Machine-learning estimates, not calculations

Pt(111)/Mo-ended Mo3Si(110) interface by ML-estimated r2SCAN+rVV10 (remark: this method has passed no lab check, and failed one on pairs that react) -> work of separation 5.02 J/m²